Surrogate-model predictions

- monoclinic HfO2 in P21/c, Fe on Hf's site next to interstitial Ni: ML-estimated DFT-HSE06 E_bind for neutral defects (energy cost of separating the pair) 3.25 eV
- 4H-SiC in P63mc, Cl on C's site next to interstitial N: ML-predicted DFT-HSE06 E_bind for Cl(C)[2+] + N(i)[−] -> (Cl(C)–N(i))[+] (energy cost of separating the pair) 2.05 eV